Formula	Symmetry	Method	Clamped-ion dielectric permittivity ε(∞)
ordered Mg$_{0.25}$Hg$_{0.75}$UO$_4$	P$\bar{4}$m2, tetragonal	ML-r2SCAN meta-GGA	5.38